Rough figures, taken from calculations and perturbed at random

1. zinc-blende GaAs (space group F-43m), Zn_Ga-V_Ga pair: approximate HSE06 (remark: Zn_Ga–v_Ga can rearrange into a lower defect) transition level below conduction band (-2/-3) 1.1 eV
2. wurtzite BeO, F on O's site next to a vacancy of O: approximate HSE06 transition level below conduction band (+1/0) 2.37 eV
3. 4H-SiC, Mg atom occupying a Si site next to a Si vacancy: approximate HSE06 (remark: Mg_Si–v_Si(-2) can rearrange into a lower defect; Mg_Si–v_Si(-3) can rearrange into a lower defect; Mg_Si–v_Si can rearrange into a lower defect) -2/-3 transition level relative to the CBM (downward) 1.5 eV